Surrogate-model predictions

crystal & method & remark & work of separation (WoS) [J m-2] \\
\hline
Pm-3m ScPd3(110)/P6_3/mmc AgAlO2(10-10) interface & ML-estimated r2SCAN+rVV10 & this method failed a lab check: work of separation & 1.8 \\